These calculated values have been blurred a little, so none is exact.

The ΔEv (WTeS relative to WSeTe) for monolayer WSeTe stacked on monolayer WTeS (remark: this method failed a lab check: barrier for holes), according to approximate r²SCAN+rVV10 with HSE06 band edges, is -1.8 eV.
The approximate r²SCAN+rVV10 with HSE06 band edges data give the ΔEv (SnS₂ relative to InSe) for monolayer InSe stacked on monolayer SnS₂ (remark: this method failed a lab check: barrier for holes) as -1.05 eV.
The ΔEv (CdBr₂ relative to CaFI) that approximate r²SCAN+rVV10 with HSE06 band edges assigns to CaFI on CdBr2 (remark: this method failed a lab check: barrier for holes) is about -0.9 eV.
Result for monolayer ZrNCl stacked on monolayer MoSe₂ (remark: this method failed a lab check: barrier for holes), approximate r²SCAN+rVV10 with HSE06 band edges level, ΔEv (MoSe₂ relative to ZrNCl): 2.29 eV.
Here the ΔEv (ZrSSe relative to Mo₀.₇₅W₀.₂₅S₂) for monolayer W₀.₂₅Mo₀.₇₅S₂ stacked on monolayer ZrSSe (remark: this method failed a lab check: barrier for holes) is given by approximate r²SCAN+rVV10 with HSE06 band edges as 0.25 eV.
What does approximate r²SCAN+rVV10 with HSE06 band edges give for the ΔEv (MoS₂ relative to BiTeI) of monolayer BiTeI stacked on monolayer MoS₂ (remark: this method failed a lab check: barrier for holes)? 0.39 eV.
Turning to monolayer CdI₂ stacked on monolayer GaSe (remark: this method failed a lab check: barrier for holes), the approximate r²SCAN+rVV10 with HSE06 band edges ΔEv (GaSe relative to CdI₂) amounts to 0.2 eV.
Using approximate r²SCAN+rVV10 with HSE06 band edges, we find that the ΔEv (PbI₂ relative to PtSTe) for monolayer PtSTe stacked on monolayer PbI₂ (remark: this method failed a lab check: barrier for holes) is -2.01 eV.
Here the ΔEv (MoSi₂N₄ relative to MoSe₂) for monolayer MoSe₂ stacked on monolayer MoSi₂N₄ (remark: this method failed a lab check: barrier for holes) is given by approximate r²SCAN+rVV10 with HSE06 band edges as about 0.0 eV.
System: monolayer BN stacked on monolayer InSe (remark: this method failed a lab check: barrier for holes); functional: approximate r²SCAN+rVV10 with HSE06 band edges; ΔEv (InSe relative to BN): 0.1 eV.
At the approximate r²SCAN+rVV10 with HSE06 band edges level, the ΔEv (MoSi₂N₄ relative to Cu₂WS₄) for Cu2WS4 on MoSi2N4 (remark: this method failed a lab check: barrier for holes) is 0.4 eV.
System: monolayer WSTe stacked on monolayer WSeS (remark: this method failed a lab check: barrier for holes); functional: approximate r²SCAN+rVV10 with HSE06 band edges; ΔEv (WSeS relative to WSTe): -1.78 eV.
